Estimated by a model fitted to DFT

{"formula": "cubic NbC(100) grown on cubic Ge(110)", "xc": "ML-predicted r2SCAN+rVV10", "remark": "this method failed a lab check: work of separation", "separation work [J m⁻²]": 1.3}
{"formula": "P-3m1 MgBr2(0001) on Fm-3m SnTe(111)", "xc": "ML-predicted r2SCAN+rVV10", "separation work [J m⁻²]": 0.2}